## amorphous (WO3)0.985(Y2O3)0.015
ML-r2SCAN results
remark: a learned potential made the glass
static relative permittivity εr: 12.0

## amorphous Ge44As28S28 (at.%)
ML-r2SCAN results
remark: a learned potential made the glass
static relative permittivity εr: 19.2

## amorphous Ge10Sb29Te22Se39 (at.%)
ML-r2SCAN results
remark: a learned potential made the glass
static relative permittivity εr: 26.0

## amorphous (Ta2O5)0.515(ZrO2)0.485
ML-r2SCAN results
remark: a learned potential made the glass
static relative permittivity εr: 20.1

## amorphous As14Se86 (at.%)
ML-r2SCAN results
remark: a learned potential made the glass
static relative permittivity εr: 9.1

## amorphous La2O3–Y2O3–Ga2O3 (51 mol% La2O3, 32 mol% Y2O3, 17 mol% Ga2O3)
ML-r2SCAN results
remark: a learned potential made the glass
static relative permittivity εr: 21.3

## amorphous P30La28Ti21Fe21 oxide
ML-r2SCAN results
remark: a learned potential made the glass
static relative permittivity εr: 15.4

## amorphous La72Mg18Y10 oxide
ML-r2SCAN results
remark: a learned potential made the glass
static relative permittivity εr: 24.2

## amorphous Ga17Ge34Se49 (at.%)
ML-r2SCAN results
remark: a learned potential made the glass
static relative permittivity εr: 18.5

## amorphous In58Se25Sn17 oxide
ML-r2SCAN results
remark: a learned potential made the glass
static relative permittivity εr: 14.2

## amorphous (La2O3)0.38(Ta2O5)0.31(Al2O3)0.31
ML-r2SCAN results
remark: a learned potential made the glass
static relative permittivity εr: 17.9

## amorphous Zr47Pb28Lu25 oxide
ML-r2SCAN results
remark: a learned potential made the glass
static relative permittivity εr: 21.2